ML estimates for known or invented materials (not first-principles results):

Li2GaBS4 (space group #82) by ML-r2SCAN meta-GGA -> Debye temperature from the mean lattice vibrational frequency 604 K
GeV4O8 (space group #216) by ML-r2SCAN meta-GGA -> Debye temperature from the mean lattice vibrational frequency 770 K
BiAsSe3 (space group #14) by ML-r2SCAN+rVV10 -> Debye temperature from the mean lattice vibrational frequency 233 K
SnMnGeO6 (space group P312) by ML-r2SCAN+U -> Debye temperature from the mean lattice vibrational frequency 818 K
Cs3As2F9 (space group #164) by ML-r2SCAN+rVV10 -> Debye temperature from the mean lattice vibrational frequency 376 K
C7H3KN2O6 (space group #15) by ML-r2SCAN+rVV10 -> Debye temperature from the mean lattice vibrational frequency 1633 K
PrPbSiO5 (space group #2) by ML-r2SCAN+U -> Debye temperature from the mean lattice vibrational frequency 713 K
ScVSi (space group P4/nmm) by ML-r2SCAN meta-GGA -> Debye temperature from the mean lattice vibrational frequency 477 K
LiTi2N3 (space group Cmcm) by ML-r2SCAN meta-GGA -> Debye temperature from the mean lattice vibrational frequency 819 K
C15 PuAl2 by ML-r2SCAN meta-GGA -> Debye temperature from the mean lattice vibrational frequency 348 K
BiSc(BO3)2 (space group #148) by ML-r2SCAN meta-GGA -> Debye temperature from the mean lattice vibrational frequency 948 K
AgMnInSe4 (space group #74) by ML-r2SCAN meta-GGA -> Debye temperature from the mean lattice vibrational frequency 256 K